Estimates, from a fitted model

For each compound: ML-estimated band gap [eV]; ML-estimated Debye temperature [K]; ML-estimated thermal conductivity [W/mK]; ML-estimated high-frequency dielectric constant; ML-estimated highest Raman-active frequency [cm⁻¹]
Tl4Ag9(GeS3)4: 1.90, 155, 0.254, 7.2, 403
GePtS4: 1.55, 260, 16.2, 10, 395
Ba0.8Sr0.2B2O4: 6.10, 314, 2.87, 2.7, 1523
K6Ni2Ag6Sn3S14: 1.75, 199, 0.59, 5.1, 376
CsNb3(TeS6)2: 1.58, 211, 1.09, 7.0, 485
AuSb0.85P0.15Se: 0.80, 154, 0.67, 19, 303
Ba2As1.13Sb0.87Se5: 1.37, 189, 0.53, 8, 267
Cd0.55Hg0.45Se: 0.73, 162, 1.27, 8, 194
hexagonal Na0.5Li0.5MgP (space group P63/mmc, #194): 2.08, 468, 4.01, 6.4, 378
Cd0.9Fe0.1SnAs2: 0.48, 219, 2.96, 15, 249
Ba2Sb2O7: 3.83, 439, 2.98, 3.7, 764
GdNbO6Sr2: 3.98, 427, 2.25, 4.4, 763
Li0.1Na0.9AsSe2: 1.72, 188, 0.80, 7.1, 301
AsCl14NSb2: 2.80, 145, 0.73, 3.4, 777
C3H5S0.1N2.9O4: 4.25, 311, 2.44, 2.6, 3401
Ca3Mn2(GeS4)3: 2.56, 299, 1.55, 5.3, 431